* Ca2ScAsS2 (I4/mmm), As on S's site: ML-r²SCAN with HSE06 band edges (remark: further charges may be stable) (+1/0) level's depth below the conduction band minimum 0.94 eV
* Ba1 Cu1 Sc1 Se1 Te2 (Cmcm), potassium substituting for barium: ML-HSE06 hybrid DFT (remark: further charges may be stable) (+1/0) level's depth below the conduction band minimum 1.30 eV
* As2 Pt1 Si3 (P1), tellurium substituting for arsenic: ML-DD-RSH-CAM (remark: further charges may be stable) (+1/0) level's depth below the conduction band minimum 0.00 eV
* Al48 Ge11 Hf1 O96 (C2/m), missing oxygen atom: ML-HSE06 hybrid DFT (remark: further charges may be stable) (+1/0) level's depth below the conduction band minimum 2.80 eV
* Ni1 O5 Ti2 (Cmcm), missing nickel atom: ML-HSE06 hybrid DFT (remark: further charges may be stable) (+1/0) level's depth below the conduction band minimum 2.80 eV
* orthorhombic Ru2Si3, phosphorus substituting for silicon: ML-r²SCAN with HSE06 band edges (remark: further charges may be stable) (+1/0) level's depth below the conduction band minimum 0.00 eV
* Ba1 P2 Sr1 Zn1 (Ama2), missing phosphorus atom: ML-HSE06 hybrid DFT (remark: further charges may be stable) (+1/0) level's depth below the conduction band minimum 0.03 eV
* BeZnS2 (Pmn21), interstitial S: ML-r²SCAN+rVV10 with HSE06 band edges (remark: further charges may be stable) (+1/0) level's depth below the conduction band minimum 3.47 eV